OsZr on amorphous SiO2
functional: ML-DFT-r2SCAN
remark: a learned potential made the glass
work of separation with slabs frozen at the interface geometry: 2.28 J/m2

Si$_{1-x}$Sn$_{x}$ (x = 0.03125)/Si$_{1-x}$Ge$_{x}$ (x = 0.59375) on Si$_{0.75}$Ge$_{0.25}$(001)
functional: ML-HSE06+SOC
remark: this method failed a lab check
conduction-band edge of the second layer above that of the first layer: 0.30 eV